Surrogate-model predictions for known or invented materials (not simulated directly).

According to ML-HSE06 with spin–orbit coupling, the junction between In₀.₄₃₇₅Ga₀.₅₆₂₅P₀.₁₈₇₅Sb₀.₈₁₂₅ and In₀.₂₅Al₀.₄₃₇₅Ga₀.₃₁₂₅Sb, (110) orientation, at the in-plane lattice constant of GaSb (remark: this method failed a lab check) has a valence band offset of the first layer with respect to the second layer of 0.02 eV. At the ML-r2SCAN+rVV10 with HSE06 band edges level, a Ge vacancy in Mg₂Ge₂Ir₂Se₃S₄ in P1̄ (remark: further charges may be stable) shows a (+/0) donor level above the valence band of 0.37 eV. At the ML-r2SCAN level, PbTi₂O₆ in C2/m (remark: without LO-TO splitting) shows a highest Γ-point phonon frequency of 749 cm-1. At the ML-r2SCAN0 level, CaSi(PO₄)₂ in C2/m (remark: without LO-TO splitting) shows a highest Γ-point phonon frequency of 1274 cm-1. According to ML-HSE06, amorphous Se52Ti48 oxynitride with 24% N (remark: a learned potential made the glass) has a predicted electronic gap counting tail states of 2.93 eV. At the ML-r2SCAN+rVV10 level, Rb₂HfO₃ in Cmce shows a ΔEf of -2.70 eV per atom. At the ML-r2SCAN with HSE06 band edges level, a VNi₂/AlGaN₂(101̄0) Schottky contact (remark: this method failed a lab check) shows an Ec − EF at the interface of 1.69 eV. According to ML-r2SCAN with HSE06 band edges, a ZrRu₂/GaP(100) Schottky contact (remark: this method failed a lab check) has an Ec − EF at the interface of 1.00 eV.